Q: What does ML-r2SCAN give for CoPd2Sn8 in C2/m?
A: The resistivity times mean free path along worst axis is 26 ×10⁻¹⁶ Ω m².